Throughout this document, values are a machine-learned model's estimates of what the named functional would produce, not calculations or measurements. Some random noise has been added.

Entry for a single Na interstitial attached to the N3V cluster in silicon: ML-estimated HSE06 trap binding energy (last interstitial only, all species neutral, positive if trapped) = 4.0 eV.
Going by ML-estimated HSE06, the trapping energy (energy released when the neutral cluster binds one more neutral interstitial) for the defect in Ge made by adding one H atom in an interstitial position to a complex of one vacancy and one Se on adjoining lattice sites should be 2.2 eV.
The entry for the complex formed when interstitial Mo joins the vacancy-centred Sn4V cluster in Ge (Fd-3m) (remark: all defects neutral) records the ML-estimated HSE06 incremental interstitial binding energy as 2.1 eV.
The defect-pair binding energy (all species neutral, positive for attraction) for the 1NN complex of substitutional Ta on the Ge site with interstitial S in Ge (Fd-3m), according to ML-estimated HSE06, is about 1.8 eV.
The ML-estimated HSE06 prediction for the interstitial binding energy (relative to the existing neutral cluster and a distant neutral interstitial, positive if bound) of Ge (Fd-3m) containing Au at an interstitial site attached to the vacancy-dopant cluster Al4V is about 4.43 eV.
With exchange and correlation described by ML-estimated HSE06, the complex binding energy (sum of the two neutral formation energies minus that of the neutral pair) for the first-neighbour pair formed by Ru on a host lattice site and the Sb_Si substitutional defect in Si (Fd-3m) is 1.34 eV.
For the binding energy (cost of moving the two defects far apart, all species neutral) of silicon containing Ti occupying one Si site and substitutional Na on the Si site as nearest neighbours, ML-estimated HSE06 yields 2.04 eV.
Entry for La at a site normally held by Si immediately neighbouring the Ta_i defect in Si (remark: all defects neutral): ML-estimated HSE06 defect-defect binding energy = 2.59 eV.
For the nearest-neighbour configuration of interstitial Ag and substitutional Al on the Si site in Si (Fd-3m), ML-estimated HSE06 gives the complex binding energy (sum of the two neutral formation energies minus that of the neutral pair) as 1.8 eV.
Using ML-estimated HSE06, we find that the pair dissociation energy (energy needed to split the neutral pair into isolated neutral defects) for substitutional Zr on the Ge site as a nearest neighbour of the Ru_Si substitutional defect in SiGe is about 1.4 eV.
ML-estimated HSE06 | the nearest-neighbour configuration of the S-on-Ge substitution and Mo occupying one Ge site in Ge | binding energy (neutral pair relative to its separate neutral parts, positive if bound) | 1.9 eV
At the ML-estimated HSE06 level, the pair binding energy for Sb on the Ge sublattice and the Ni_i defect in adjacent positions in the germanium lattice (remark: all defects neutral) is 0.36 eV.
The ML-estimated HSE06 functional places the interstitial binding energy (relative to the existing neutral cluster and a distant neutral interstitial, positive if bound) for Li at an interstitial site added to a cluster of three Ge substituted next to a vacancy in Si at 1.6 eV.
As for Si (Fd-3m) containing interstitial W attached to the SbV cluster (remark: all defects neutral), the binding energy of the added interstitial with ML-estimated HSE06 comes out at about 3.0 eV.
